Surrogate-model predictions

ZnO (P63mc), Mo migration by the interstitial mechanism, wurtzite, charge 0 / surrogate r2SCAN / migration energy 1.08 eV
fcc Pt, La_Pt with a neighbouring V_Pt / estimated r2SCAN / long-range migration barrier 2.02 eV